Machine-learning estimates (not first-principles results).

Formula & Method & Remark & Unrelaxed work of separation [J/m^2] \\
\hline
Al3Ir on amorphous Al2O3 & ML-r2SCAN meta-GGA & a learned potential made the glass & 1.78 \\